Neural-network predictions (not simulated directly).

When Mn₄Al₁₅V₅ (C2/m) is calculated with ML-DFT-r2SCAN, the predicted band gap is 0.00 eV. We ran ML-DFT-r2SCAN on Nb2Pt9Cu (P4/mmm) and found that its predicted band gap is 0.00 eV. We ran ML-DFT-r2SCAN on CaZnO2 (P4/n) and found that its predicted band gap is 2.68 eV. When Bi₆In₃O₂ (I4/mmm) is calculated with ML-DFT-r2SCAN, the predicted band gap is 0.00 eV. We ran ML-TASK on RbErHgTe₃ (P1) (remark: 4f levels left out) and found that its predicted band gap is 2.01 eV. We ran ML-DFT-r2SCAN on K₃SrCaY₃Mn₄O₁₆ (Cm) and found that its predicted band gap is 0.83 eV. We ran ML-DFT-r2SCAN on Re₄FeOs₃ (P6̄m2) and found that its predicted band gap is 0.00 eV. When Sr7Na6Se30Au14 (P4/mmm) is calculated with ML-DFT-r2SCAN, the predicted band gap is 0.10 eV.